Machine-learning estimates, not calculations

[ML-estimated HSE] Ge, substitutional Pt impurity neighboring a substitutional Sb impurity (remark: shallow levels aren't counted): ε(+/0) − Ev = 0.22 eV
[ML-predicted HSE] α-quartz GeO2 (P3121), S on O's site next to Sn on Ge's site (remark: shallow levels aren't counted): ε(3+/2+) − Ev = 0.56 eV
[ML-predicted HSE] tetragonal SrTiO3 (I4/mcm), Mn on Sr's site next to interstitial Cu (remark: shallow levels aren't counted): ε(0/-) − Ev = 3.26 eV
[ML-estimated HSE] monoclinic HfO2, Cu at an interstitial site neighboring H at an interstitial site (remark: shallow levels aren't counted): ε(2+/0) − Ev = 3.64 eV
[ML-predicted HSE] monoclinic ZrO2 (#14), Fe incorporated on the Zr sublattice neighboring W incorporated on the Zr sublattice (remark: shallow levels aren't counted): ε(0/-) − Ev = 3.38 eV
[ML-estimated HSE] AlN, Te incorporated on the N sublattice neighboring a N interstitial (remark: shallow levels aren't counted): ε(2+/+) − Ev = 1.79 eV
[ML-predicted HSE] cubic Sc2O3, C incorporated on the O sublattice neighboring F incorporated on the O sublattice (remark: shallow levels aren't counted): ε(5+/3+) − Ev = 2.5 eV
[ML-predicted HSE] 4H-SiC, Ge incorporated on the Si sublattice neighboring Pt incorporated on the Si sublattice (remark: shallow levels aren't counted): ε(+/0) − Ev = 0.34 eV
[estimated HSE] zinc-blende Si0.5Ge0.5, Fe at an interstitial site neighboring O at an interstitial site, modeled as an ordered alloy (remark: shallow levels aren't counted): ε(+/0) − Ev = 0.52 eV
[ML-predicted HSE] bixbyite In2O3, N incorporated on the O sublattice neighboring Mn at an interstitial site (remark: shallow levels aren't counted): ε(4+/3+) − Ev = 0.33 eV
[estimated HSE] rutile TiO2 (P42/mnm), La on Ti's site next to Sn on Ti's site (remark: shallow levels aren't counted): ε(+/0) − Ev = 0.4 eV
[surrogate HSE] low quartz (SiO2), As incorporated on the O sublattice neighboring Sr incorporated on the Si sublattice (remark: shallow levels aren't counted): ε(0/-) − Ev = 3.63 eV
[ML-predicted HSE] Si, H at an interstitial site neighboring Mn at an interstitial site (remark: shallow levels aren't counted): ε(+/0) − Ev = 0.67 eV
[surrogate HSE] BN (F-43m), O on N's site next to interstitial Cr (remark: shallow levels aren't counted): ε(2+/+) − Ev = 2.62 eV
[estimated HSE] C-type Y2O3, Be incorporated on the Y sublattice neighboring an Y vacancy (remark: shallow levels aren't counted): ε(0/-) − Ev = 1.68 eV
[estimated HSE] α-Al2O3 (#167), Li incorporated on the Al sublattice neighboring an O vacancy (remark: shallow levels aren't counted): ε(+/0) − Ev = 0.75 eV
[estimated HSE] β-Si3N4, Nb incorporated on the Si sublattice neighboring Y incorporated on the Si sublattice (remark: shallow levels aren't counted): ε(-/2-) − Ev = 4.69 eV
[ML-HSE] CaF2 (#225), O incorporated on the F sublattice neighboring P incorporated on the F sublattice (remark: shallow levels aren't counted): ε(-/2-) − Ev = 6.22 eV
[ML-HSE] ZnO, Li incorporated on the Zn sublattice neighboring Se incorporated on the O sublattice (remark: shallow levels aren't counted): ε(+/0) − Ev = 0.88 eV
[ML-HSE] MgO, Y incorporated on the Mg sublattice neighboring a Mg vacancy (remark: shallow levels aren't counted): ε(0/-) − Ev = 0.75 eV
[estimated HSE] A-La2O3, Nb incorporated on the La sublattice neighboring a La vacancy (remark: shallow levels aren't counted): ε(3-/4-) − Ev = 5.29 eV